Estimated by a model fitted to DFT

compound & space group & system & theory & result \\
\hline
w-AlN & - & H interstitial paired with a Ni interstitial (Hᵢ–Niᵢ) & ML-HSE06 & pair binding energy for Fermi energy at the valence band edge (positive if bound) -1.14 eV \\
hexagonal GaN & - & Sn on the Ga site paired with Ta on the Ga site (Sn_Ga–Ta_Ga) & estimated HSE06 & pair binding energy for neutral pair from neutral constituents (positive if bound) 0.15 eV \\
h-BN & P63/mmc & B on N's site next to Li on B's site & surrogate HSE06 & pair binding energy for (B_N–Li_B)²⁻ formed from B_N⁰ + Li_B²⁻ (positive if bound) 0.41 eV \\
bixbyite In2O3 & Ia-3 & La on In's site next to Sn on In's site & ML-estimated HSE06 & pair binding energy for neutral pair from neutral constituents (positive if bound) 0.07 eV \\